## monoclinic Ag2Hf3Y2 [C2/m]
ML-r2SCAN results
density of states at the Fermi level: 0.82 per eV per atom

## Ag8Hf4SbO4(PO4)7 [I-4m2]
ML-r²SCANh results
density ρ: 5.90 g/cc

## monoclinic InORu [C2/m]
ML-r2SCAN results
magnetic moment per atom: 0.000 μB/atom

## orthorhombic Mg4PtY [Pmma]
ML-r2SCAN results
ε″(633 nm): 17.7

## orthorhombic Ag2LaPd [Pmmn]
ML-r2SCAN results
daylight transmittance of a 10 nm film: 36.1 %

## orthorhombic Al5Cu6Ga [Immm]
ML-r2SCAN results
ρ0λ along the best axis: 11.5 ×10⁻¹⁶ Ω m²

## monoclinic Br3CeF [C2/m]
ML-r²SCAN+rVV10 shifted to the HSE06 gap results
η_max of an ideal 0.5 μm thick solar cell (direct transitions only): 27.5 %

## Cs3NaLaZn2F11 [P-3m1]
ML-r²SCAN shifted to the HSE06 gap results
optical constant n at 589 nm: 1.53

## tetragonal AlSe6Si2 [I-42d]
ML-r²SCAN+rVV10 results
elastic tensor component C11: 43 GPa

## monoclinic AuGa2SeY4 [P2/m]
ML-r²SCAN+rVV10 results
reflection dip wavelength λ_dip: 440 nm

## orthorhombic Cr3Rh5 [Cmmm]
ML-r2SCAN results
Js: 0.033 T

## orthorhombic Ba2IrN2Rh [Pmmm]
ML-r2SCAN results
ε″(633 nm): 4.2

## rhombohedral AsMg2O6Zr [R3]
ML-r2SCAN results
vibrational free energy F_vib at T = 600 K: -32 meV atom⁻¹

## Ta3Te2Se4 [P-6m2]
ML-r²SCAN+rVV10 results
average sound velocity: 1.92 km s⁻¹

## La2Tl3Bi3O12 [C2/c]
ML-r2SCAN results
hole-polaron mass m_pol: 6.1 m_e

## V6Cr2Ir [C2/m]
ML-r2SCAN results
density of states at the Fermi level: 0.700 per eV per atom